Approximate values: calculated results with some random noise added.

Result for diffusion of the Pd_Ni-V_Ni complex in orthorhombic NiSi (Pnma), approximate r2SCAN level, energy barrier for three-dimensional migration: 2.69 eV.
In the approximate HSE06 description of As migration by the interstitial mechanism in ZnSe (F-43m, zinc-blende, charge -1) (remark: In r2SCAN, at the highest saddle, a mostly filled level lies 0.18 eV above the host's conduction edge, so with that method's gap the defect may not hold this charge there), the energy barrier for three-dimensional migration is 0.82 eV.
The approximate r2SCAN prediction for the energy barrier for three-dimensional migration of Na_i migration in zinc-blende ZnTe (F-43m, singly positive) is 0.88 eV.
Note on Ni_i migration in zircon-type HfSiO4 (I41/amd, net charge 0): migration energy along [0 0 1] with approximate r2SCAN is 0.51 eV.
According to approximate r2SCAN, the migration energy along [0 0 1] for Ag migration by the interstitial mechanism in GeO2 (P42/mnm, rutile, charge +2, unpaired electrons: 1) equals 0.5 eV.
Method: approximate r2SCAN; property: energy barrier for three-dimensional migration; structure: Ti_i migration in cuprite Cu2O (Pn-3m, doubly positive) (remark: At the lowest form or the saddle a carrier is only weakly bound, and spreads over much of the supercell; The lowest form's or the saddle's largest moves, in the smaller cell and then in HSE06, add up to over 0.8 Å, so HSE06's value is less sure; At the highest saddle the closed shell isn't the lowest electronic state); value: 0.74 eV.
We consider diffusion of the W_Hf-V_Hf complex in monoclinic HfO2 (P21/c, doubly negative) (remark: The r2SCAN search in the smaller supercell gave a path whose top lies 0.2 eV above this path's highest saddle in that same cell), for which the approximate HSE06 migration energy along [0 0 1] is 3.7 eV.
The predicted energy barrier for three-dimensional migration for Pd migration by the interstitial mechanism in ZnO (P63mc, wurtzite, charge 0), using approximate HSE06, is about 0.55 eV.
The approximate r2SCAN energy barrier for three-dimensional migration for Mn migration by the interstitial mechanism in C (Fd-3m, diamond-cubic, charge 0, unpaired electrons: 1) (remark: If the spin changes on the way, to 3 unpaired electrons, the barrier in r2SCAN could be as low as 1.38 eV; If the spin changes on the way, to 3 unpaired electrons, the barrier in HSE06 could be as low as 0.82 eV) is about 2.0 eV.
With approximate r2SCAN, the energy barrier for three-dimensional migration for La migration by the vacancy mechanism in Al2O3 (R-3c, corundum, on Al's site, paired with a vacancy of Al, charge -3) (remark: The lowest form has the vacancy as far from the guest as the definition allows, so they may repel, and be kept together only by the definition) is 2.81 eV.
With approximate HSE06, the migration energy along [0 0 1] for Na_i migration in polar orthorhombic HfO2 (Pca21, singly positive) (remark: 2 of the search's elastic bands or relaxations gave no result, which could hide a lower path) is about 2.02 eV.
Evaluating the migration energy along [0 1 0] for diffusion of the Mg_Ga-V_Ga complex in β-Ga2O3 (C2/m, net charge -4) (remark: The guest and the vacancy have formal charges of one sign, so they may repel, and be kept together only by the definition) with approximate r2SCAN gives about 2.2 eV.
The approximate r2SCAN data give the migration energy along [1 -1 1] for Na_i migration in garnet Y3Al5O12 (Ia-3d, singly positive) as 0.76 eV.
For Ge_i migration in fluorite-type CaF2 (Fm-3m, net charge 0), the energy barrier for three-dimensional migration expected from approximate r2SCAN is 1.15 eV.
When K migration by the interstitial mechanism in Y2O3 (Ia-3, bixbyite, charge +1) is treated with approximate r2SCAN, the energy barrier for three-dimensional migration is 1.8 eV.
For Cl migration by the vacancy mechanism in ZnTe (F-43m, zinc-blende, on Te's site, paired with a vacancy of Te, charge +1), approximate HSE06 gives the energy barrier for three-dimensional migration as about 1.98 eV.
